# Approximate values from a learned model

When Na6CdI8 (space group Fm-3m) is calculated with ML-r2SCAN+rVV10, the estimated band gap is 3.03 eV.
When BaZnMg2(BO3)2F2 (space group P-3) (at 300 K) is calculated with ML-DFT (r2SCAN), the isotopically pure lattice thermal conductivity is 3.5 W/(m K).
We ran ML-r2SCAN+rVV10 on P63/mmc AlTi4N3(0001) on a Pm-3m NdZn(110) substrate (remark: this method failed a lab check) and found that its work of separation is 3.20 J/m².
When interstitial Bi in K18BiP5 (space group Cm) is calculated with ML-r2SCAN+rVV10 with HSE06 band edges (remark: further charges may be stable), the transition level above valence band (+1/0) is 0.50 eV.
We ran ML-DFT (r2SCAN) on the (111) surface of Ga2CrAl (space group Fm-3m) and found that its surface energy is 0.71 J/m2.
When Hf3Zr18TiSi3C3 (space group Pmmn) is calculated with ML-DFT (r2SCAN), the bulk modulus is 120 GPa.
When the (010) surface of LaIr2Be2 (space group Fddd) is calculated with ML-DFT (r2SCAN), the work function is 3.90 eV.
We ran ML-DFT (r2SCAN) on As in dilute solid solution in Zn (space group P63/mmc) and found that its heat of solution from its element is 0.66 eV.